formula & symmetry & system & method & remark & result \\
\hline
SnGa$_{24}$Si$_{7}$C$_{8}$N$_{24}$ & Cm & Vac$_{\mathrm{N}}$ & ML-hybrid DFT (HSE06) & further charges may be stable & transition level above valence band (+1/0) 2.82 eV \\
LaGaO$_{3}$/PbHf$_{x}$Ti$_{1-x}$O$_{3}$ (x = 0.5) heterojunction, strained to KTa$_{0.75}$Nb$_{0.25}$O$_{3}$ (001) & - & - & an ML model of a dielectric-dependent hybrid + SOC & this method failed a lab check & electron barrier from the first layer into the second -1.30 eV \\
ThY$_{3}$Rb$_{3}$Te$_{8}$ & R$\bar{3}$m & (0001) surface & ML-DFT (r2SCAN) & - & ionization potential 2.14 eV \\
Ni$_{2}$Tl$_{2}$O$_{7}$ & C2 & - & ML-r2SCAN+U & - & hole mass 5.0 m_e \\
In$_{0.875}$Al$_{0.125}$As$_{0.0625}$P$_{0.9375}$/InP heterojunction, strained to GaSb (001) & - & - & ML-HSE06 + SOC & this method failed a lab check & hole barrier from the first layer into the second 0.01 eV \\
Na3PaSn2Se6 & C2/m & - & ML-r2SCAN+rVV10 & - & hole mass 0.75 m_e \\
RbEr2CuS4 & Cmcm & (150) surface & ML-DFT (r2SCAN) & 4f levels left out & ionization potential 4.17 eV \\
amorphous 63.2La$_{2}$O$_{3}$·24.6BaO·12.3Y$_{2}$O$_{3}$ & - & - & ML-r2SCAN with HSE06's shift & a learned potential made the glass; this method failed a lab check & estimated Tauc gap 4.74 eV \\
ML ZrS$_{2}$/Sb (0001) & - & - & ML-r2SCAN+rVV10 & - & unrelaxed work of separation 0.28 J/m² \\
CdCu$_{2}$O$_{4}$ & Fddd & - & ML-hybrid DFT (HSE06) & - & electronic permittivity 6.19 \\
In$_{x}$Al$_{1-x}$As (x = 0.6875)/Cd$_{x}$Mg$_{1-x}$Se (x = 0.0625) heterojunction, strained to InP (001) & - & - & ML-HSE06 + SOC & this method failed a lab check & hole barrier from the first layer into the second 1.65 eV \\
NiSeO4 & Pnma & at 300 K & ML-r2SCAN+U & - & isotopically pure lattice thermal conductivity 4.4 W/(m K) \\
Mn5Si3 & I4/mcm & - & ML-DFT (PBEsol) & - & energy of formation -0.35 eV per atom \\
Sc$_{6}$SiSnIr$_{13}$ & Pmmm & (111) surface & ML-DFT (r2SCAN) & - & work function 4.25 eV \\
amorphous In$_{5}$Se$_{70}$S$_{25}$ & - & - & ML-r2SCAN with HSE06's shift & a learned potential made the glass; this method failed a lab check & estimated Tauc gap 1.54 eV \\
Bi$_{16}$Ca$_{4}$Sr$_{3}$BaO$_{32}$ & P$\bar{1}$ & T/K = 300 & ML-DFT (r2SCAN) & - & isotopically pure lattice thermal conductivity 1.12 W/(m K) \\
AgLa$_{3}$O$_{5}$ & Pnma & O vacancy diffusion, ion charge: -2, path: the easiest & ML-r2SCAN on a learned potential's paths & - & migration barrier 0.66 eV \\
Ag$_{7}$V$_{16}$PSe$_{16}$ & R3m & - & ML-DFT (r2SCAN) & - & bulk modulus 69 GPa \\
ML InSe/Mo (110) & - & - & ML-r2SCAN+rVV10 & - & unrelaxed work of separation 4.13 J/m² \\
Pt$_{3}$Sn (111) on top of anti-rutile-type Ti$_{2}$N (111) & - & - & ML-r2SCAN+rVV10 & this method failed a lab check & work of separation 3.42 J/m² \\
InAs/GaAs$_{1-x}$Sb$_{x}$ (x = 0.6875) heterojunction, strained to GaSb (001) & - & - & ML-HSE06 + SOC & this method failed a lab check & hole barrier from the first layer into the second -0.51 eV \\
C$_{5}$H$_{9}$N$_{2}$NaO$_{6}$ & P$\bar{1}$ & - & ML-r2SCAN+rVV10 & - & bulk modulus 21.7 GPa \\
wolfram & Pm$\bar{3}$n & dilute Zn impurity & ML-DFT (r2SCAN) & - & heat of solution from its element 0.99 eV \\
Hf3Al & P42/n & - & ML-DFT (r2SCAN) & - & estimated band gap 0.00 eV \\
germanium & P6$_{3}$/mmc & dilute Sn impurity & ML-DFT (r2SCAN) & - & heat of solution from its element 0.69 eV \\
GdSc2Cu3Te6 & P63/mmc & Sc on Cu's site, in the growth that favours it most & ML-r2SCAN with HSE06 band edges & further charges may be stable & formation energy with Fermi level in mid gap 2.02 eV \\
Mg$_{2}$Ba$_{2}$B$_{2}$TeO$_{10}$ & Cmce & - & ML-DFT (r2SCAN) & - & static permittivity 10.6 \\
Zn(SbH$_{3}$)CO$_{3}$ & Pna2$_{1}$ & Sb$_{\mathrm{O}}$ & ML-r2SCAN+rVV10 with HSE06 band edges & further charges may be stable & transition level above valence band (+1/0) 1.97 eV \\
LiI (100)/CaMg$_{2}$Sb$_{2}$ (0001) stack & - & - & ML-r2SCAN+rVV10 with HSE06 band edges & - & valence offset (film less substrate) -2.65 eV \\
ML ZrSe$_{2}$/Zn (0001) & - & - & ML-r2SCAN+rVV10 with HSE06 band edges & this method failed a lab check & electron barrier 0.25 eV \\
BiY$_{3}$O$_{6}$ & Ibca & - & ML-r2SCAN+rVV10 & - & mean electron mass 1.48 electron masses \\
lanthanum sesquioxide & P1 & - & ML-DFT (r2SCAN) & - & energy of formation -3.63 eV per atom \\